Q: What does ML-r2SCAN give for MnNi7As2 [I4/mmm]?
A: The shear modulus of elasticity is 64 GPa.

Q: What does ML-r2SCAN give for Sc2IrGe2 [P4/mbm]?
A: The shear modulus of elasticity is 80 GPa.

Q: What does ML-r2SCAN give for LaRhPt [Imma]?
A: The shear modulus of elasticity is 52 GPa.

Task: estimate the ML-r2SCAN result for NbGa6Ir5Rh [P-1].
Answer: shear modulus of elasticity 86 GPa

Q: What does ML-r2SCAN give for Hf2RuBi2 [I4/mmm]?
A: The shear modulus of elasticity is 18.1 GPa.

Q: What does ML-r²SCAN+rVV10 give for Ra6ZnBi3Br8 [P4mm]?
A: The shear modulus of elasticity is 12.0 GPa.

Q: What does ML-r²SCAN+U give for NiIn3V4O16 [P-1]?
A: The shear modulus of elasticity is 45.0 GPa.

Q: What does ML-PBEsol give for Pu2O2Te [I4/mmm]?
A: The shear modulus of elasticity is 41.5 GPa.

Task: estimate the ML-r2SCAN result for La12ZrIn3 [P4/mmm].
Answer: shear modulus of elasticity 19.8 GPa

Task: estimate the ML-PBEsol result for Ta2Al3Ga [P63/mmc].
Answer: shear modulus of elasticity 100 GPa

Task: estimate the ML-r2SCAN result for LiPtIO6 [P-31c].
Answer: shear modulus of elasticity 44.0 GPa

Q: What does ML-r2SCAN give for Li2RhZn [F-43m]?
A: The shear modulus of elasticity is 32.6 GPa.